Estimates for ideal, clean interfaces

Task: estimate the ML-predicted r2SCAN+rVV10 result for a SmRh(110)/triclinic HfZrO<sub>4</sub>(001) [baddeleyite (001)] junction (remark: this method failed a lab check: work of separation).
Answer: work of separation 2.1 J/m2

Q: What does ML-predicted r2SCAN+rVV10 give for a LuRh<sub>2</sub>(111)/ThTe(111) junction?
A: The work of separation is 4.3 J/m2.

Q: What does ML-predicted r2SCAN+rVV10 give for a Sr<sub>2</sub>GeSe<sub>4</sub>(010)/CuGaS<sub>2</sub>(110) junction?
A: The work of separation is 0.7 J/m2.

Task: estimate the ML-predicted r2SCAN+rVV10 result for an In(101)/CaH<sub>2</sub>(001) junction (remark: this method failed a lab check: work of separation).
Answer: work of separation 0.7 J/m2

Q: What does ML-predicted r2SCAN+rVV10 give for a Lu(10-11)/MgPd(110) junction?
A: The work of separation is 2.6 J/m2.

Task: estimate the ML-predicted r2SCAN+rVV10 result for a hexagonal La(0001)/Pd<sub>3</sub>B(010) junction.
Answer: work of separation 3.4 J/m2

Q: What does ML-predicted r2SCAN+rVV10 give for a Sc<sub>2</sub>S<sub>3</sub>(001)/cubic ZnS(110) junction?
A: The work of separation is 1.1 J/m2.

Task: estimate the ML-predicted r2SCAN+rVV10 result for a Cu(100)/SiO<sub>2</sub>(110) (I-42d) junction (remark: this method failed a lab check: work of separation).
Answer: work of separation 1.5 J/m2

Q: What does ML-predicted r2SCAN+rVV10 give for an AlB2-type YSi<sub>2</sub>(10-10)/Na(100) junction?
A: The work of separation is 1 J/m2.

Q: What does ML-predicted r2SCAN+rVV10 give for a rhombohedral MoS<sub>2</sub>(0001)/Ho<sub>2</sub>O<sub>3</sub>(110) junction?
A: The work of separation is 0.5 J/m2.

Q: What does ML-predicted r2SCAN+rVV10 give for a Ta<sub>5</sub>N<sub>6</sub>(0001)/Cu<sub>3</sub>Au(100) junction?
A: The work of separation is 2.6 J/m2.

Task: estimate the ML-predicted r2SCAN+rVV10 result for I41/amd Mo2N(001) on P-4m2 CdZnTe2(112) [zincblende (110)] (remark: this method failed a lab check: work of separation).
Answer: work of separation 1.5 J/m2